Values estimated by a neural network for known or invented materials (not first-principles results)

Cr1 Ga2 La3 (P4/mmm); ML-r²SCAN; minimum unscreened plasma energy over polarizations 2.02 eV
Zn4Au2Mg (Cmmm); ML-r²SCAN; minimum unscreened plasma energy over polarizations 6.47 eV
Ag1 Al3 (P6/mmm); ML-r²SCAN; minimum unscreened plasma energy over polarizations 8.44 eV
Cu2 Ru1 W3 (P4/mmm); ML-r²SCAN; minimum unscreened plasma energy over polarizations 3.52 eV
Fe1 Pd5 Sb3 (I4/m); ML-r²SCAN; minimum unscreened plasma energy over polarizations 2.79 eV
Mg2 Ni1 Sc1 (Cmcm); ML-r²SCAN; minimum unscreened plasma energy over polarizations 3.48 eV
Sn2 Ti1 Y1 (Cmcm); ML-r²SCAN; minimum unscreened plasma energy over polarizations 1.68 eV
Ga1 Mg2 Rh3 (P-3m1); ML-r²SCAN; minimum unscreened plasma energy over polarizations 5.83 eV
Bi2 Mn1 Zr4 (I4/mcm); ML-r²SCAN; minimum unscreened plasma energy over polarizations 1.26 eV
Ca6 Ga1 Hf4 In6 Mn2 (P21/m); ML-r²SCAN; minimum unscreened plasma energy over polarizations 1.00 eV
Co3 Ru1 Zr4 (Pmmm); ML-r²SCAN; minimum unscreened plasma energy over polarizations 4.10 eV
Al1 Cu4 Sc5 (P4/mmm); ML-r²SCAN; minimum unscreened plasma energy over polarizations 3.71 eV
C2 N1 O3 Y6 (C2/m); ML-r²SCAN; minimum unscreened plasma energy over polarizations 3.64 eV
Ag1 Sr2 Zr3 (R-3m); ML-r²SCAN; minimum unscreened plasma energy over polarizations 2.15 eV
Ag1 Al6 Pd1 Th2 (R-3m); ML-r²SCAN; minimum unscreened plasma energy over polarizations 2.74 eV
LaMgRhSb2 (I-4m2); ML-r²SCAN; minimum unscreened plasma energy over polarizations 2.66 eV
Ga3 Pt12 Ti1 (P4/mmm); ML-r²SCAN; minimum unscreened plasma energy over polarizations 2.91 eV
Ir3 Mg6 Zn1 (C2/m); ML-r²SCAN; minimum unscreened plasma energy over polarizations 2.84 eV
Cu14AuGa (Amm2); ML-r²SCAN; minimum unscreened plasma energy over polarizations 6.62 eV
B4 Dy1 Rh4 (P42/nmc); ML-r²SCAN; minimum unscreened plasma energy over polarizations 3.34 eV
Fe2 O7 Sr3 (Cmmm); ML-r2SCAN+rVV10; minimum unscreened plasma energy over polarizations 0.91 eV
C4 Sr1 Y1 (C2/m); ML-r²SCAN; minimum unscreened plasma energy over polarizations 3.45 eV
C4 Mo1 Sc4 (I4/m); ML-r²SCAN; minimum unscreened plasma energy over polarizations 2.10 eV
Au2 Pd1 Ti11 Zr1 (P-3m1); ML-r²SCAN; minimum unscreened plasma energy over polarizations 1.81 eV
B1 Li1 Ta2 (P63/mmc); ML-r²SCAN; minimum unscreened plasma energy over polarizations 2.50 eV
NbCuIn (I4mm); ML-r²SCAN; minimum unscreened plasma energy over polarizations 3.09 eV
Cu1 Fe1 Zn4 (C2/m); ML-r²SCAN; minimum unscreened plasma energy over polarizations 5.12 eV
Sb4 Sc5 Y1 (P4/mmm); ML-r²SCAN; minimum unscreened plasma energy over polarizations 1.93 eV
Fe7 Si3 (C2/m); ML-r²SCAN; minimum unscreened plasma energy over polarizations 3.93 eV
Ni1 Zn16 Zr2 (R3m); ML-r²SCAN; minimum unscreened plasma energy over polarizations 3.48 eV
Ag3 Mn10 Mo12 Rh5 (P-62m); ML-r²SCAN; minimum unscreened plasma energy over polarizations 1.59 eV
Au2 La4 Mn1 Pt1 (R-3m); ML-r²SCAN; minimum unscreened plasma energy over polarizations 3.08 eV